Surrogate-model predictions

crystal  space group  case  theory  remark  result
zinc-blende CdTe  F-43m  complex of the C_Te substitutional defect and the F-on-Te substitution at nearest-neighbour separation  ML-predicted HSE06  -  pair binding energy for a Fermi level at the valence band's top 0.42 eV
α-quartz SiO2  -  nearest-neighbor pair of a Li interstitial and interstitial H  estimated HSE06  -  binding energy for H_i(+1) + Li_i(+1) → H_i–Li_i(+2) -1.15 eV
litharge-type SnO  -  S on O's site next to a vacancy of Sn  ML-HSE06  shallow levels aren't counted  transition level for -1/-2 relative to the VBM 0.5 eV
bixbyite In2O3  -  single In interstitial next to one W atom in place of a host In atom  surrogate HSE06  shallow levels aren't counted  transition level above valence band (+4/+3) 1.82 eV
germanium  -  nearest-neighbour pair of interstitial H and substitutional Zn on the Ge site  surrogate HSE06  -  pair binding energy at total charge -1 1.1 eV
monoclinic HfO2  -  Al on Hf's site next to Sr on Hf's site  ML-predicted HSE06  shallow levels aren't counted  ε(0/-1) referenced to the valence band edge 0.8 eV
SiC  F-43m  -2 state of vacancy-assisted In on Si sites (with V_Si), 3C  surrogate r2SCAN  -  migration barrier 4.13 eV
wurtzite GaN  P63mc  single Sn atom replacing Ga and Cu at an interstitial site on neighbouring sites  ML-predicted HSE06  shallow levels aren't counted  transition level for +2/0 relative to the VBM 2.52 eV
monoclinic ZrO2  -  complex of substitutional Be on the Zr sublattice and substitutional S on the O sublattice  estimated HSE06  -  fixed-charge binding energy for Be_Zr(0) + S_O(+4) → Be_Zr–S_O(+4) 5.15 eV
diamond (C)  -  substitutional P on the C site immediately neighbouring the Be_i defect  surrogate HSE06  shallow levels aren't counted  E(+1/0) − E_VBM 4.14 eV
zinc-blende SiGe  -  complex of a Co atom occupying a Si site and Se substituting for Si, an ordered alloy  surrogate HSE06  -  neutral complex dissociation energy 0.78 eV
BAs  -  diffusing Sb interstitials in the -1 charge state, zinc-blende  estimated HSE06  -  energy barrier for diffusion (excluding formation) 1.56 eV
sinoite (Si2N2O)  -  Lu at a site normally held by Si and one Ba atom in place of a host Si atom side by side  ML-HSE06  shallow levels aren't counted  E(0/-1) − E_VBM 1.62 eV
SnO2  P42/mnm  sulfur migration by the interstitial mechanism, rutile, charge -2  ML-r2SCAN  -  migration enthalpy 0.56 eV
Hf0.5Zr0.5O2 in hafnia's polar orthorhombic form, with Hf and Zr in alternate (001) planes  -  nearest-neighbor pair of a vacancy on the O site and S in place of one O atom  surrogate HSE06  -  binding energy of the complex formed via S_O(-2) + v_O(-2) → S_O–v_O(-4) 0.6 eV
wurtzite AlN  -  interstitial Li next to interstitial Na  estimated HSE06  -  energy released by the reaction Li_i(-1) + Na_i(+1) → Li_i–Na_i(0) 1.38 eV
monoclinic Ga2O3  -  Ge on the Ga site paired with a Ni atom at an interstitial site  ML-HSE06  -  energy released by the reaction Ge_Ga(+1) + Ni_i(+2) → Ge_Ga–Ni_i(+3) -0.87 eV
α-Al2O3  -  K on the Al sublattice next to Y occupying one Al site  ML-estimated HSE06  -  binding energy, neutral complex from neutral partners 0.58 eV
zinc-blende GaAs  -  complex of substitutional fluorine on the arsenic sublattice and tellurium replacing an arsenic atom  ML-estimated HSE06  shallow levels aren't counted  depth of the +1/-1 level below the CBM 0.32 eV
zinc-blende GaP  F-43m  complex of Si on the Ga site and interstitial Na  ML-estimated HSE06  -  binding energy for all-neutral constituents -0.09 eV
BeO  P63mc  interstitial B atoms with charge +1, wurtzite  ML-r2SCAN  -  migration barrier 1.13 eV
Sc2O3  Ia-3  Cl interstitial in charge state +3, bixbyite  estimated r2SCAN  -  activation energy for migration 1.86 eV
2H-MoS2  P63/mmc  first-neighbour pair formed by C substituting for Mo and one F atom in an interstitial position  ML-estimated HSE06  -  fixed-charge binding energy (q = -1) 0.54 eV
cubic BN  -  Ge-on-B substitution with S substituting for N as its nearest neighbour  ML-HSE06  shallow levels aren't counted  +2/0 thermodynamic level (from VBM) 3.98 eV